Throughout this document, values are a machine-learned model's estimates of what the named functional would produce, not calculations or measurements. Some random noise has been added.

ML-r2SCAN+rVV10 | the Mg(0001)/YOF(0001) (rhombohedral oxyfluoride structure) interface after the addition of S at a dose of 3.5e14 cm^-2 (remark: this method failed a lab check: a work of adhesion's change between two substrates) | film-substrate work of separation (including relaxation, with the impurity remaining on the surface where it is more stable) | 0.31 J/m²
The value we adopt for the ML-r2SCAN+rVV10 relaxed film-substrate work of separation of CuZn(110) on fluorite-type CoSi2(111) with 2.0e14 F atoms per square centimetre between them (remark: this method has passed no lab check, and failed one on pairs that react) is 1.8 J/m2.
As for the Mn interstitial in the first coordination shell of the Ag_i defect in SiGe (F-43m), the pair binding strength (energy by which the neutral pair lies below its separate neutral constituents) with ML-HSE06 comes out at 0.3 eV.
Result for HfMo2 (relaxed from COD 1522747) on Si(001) with the P-on-Si substitution at the interface (remark: an idealized interface), ML-r2SCAN level, solute segregation energy (energy with the dopant at its preferred interface site less that with it in the semiconductor): about -1.1 eV.
